Surrogate-model predictions

Formula  Method  Remark  Work per unit area to separate the interface into two free surfaces [J/m²]
FeCo (110) [Pm-3m] deposited on NbN (10-10) [P-6m2]  ML-predicted r²SCAN+rVV10  -  3.26
Cmcm YSi(111) on P42/mnm SnO2(100)  ML-predicted r²SCAN+rVV10  this method failed a lab check: work of separation  2.19